Crystal; Symmetry; Case; Theory; Result
MoNb3; Fm-3m; neutral V_Mo, Mo-rich; ML-r²SCAN; formation energy E_f 3.06 eV
(1 0 1)-oriented BiCrMn2O6 surface; P2_1/c; from the bulk band edges; ML-HSE06; ionization potential 5.34 eV